Machine-learning estimates, not calculations

Crystal & Method & Remark & Ideal work of separation [J/m²] \\
\hline
N-terminated MoN (11−20)–CuPd (110) interface & surrogate r2SCAN+rVV10 & this method has passed no lab check, and failed one on pairs that react & 2.01 \\
Pt2Ge3 (100) on ThSiO4 (110) & surrogate r2SCAN+rVV10 & this method failed a lab check: work of separation & 0.96 \\